Q: What does ML-r2SCAN meta-GGA give for monoclinic CaZrTiO₅ [C2/m, #12]?
A: The static dielectric constant is 35.4.

Q: What does ML-r2SCAN meta-GGA give for monoclinic Na₂Li₂ZnTeO₆ [C2, #5]?
A: The static dielectric constant is 10.8.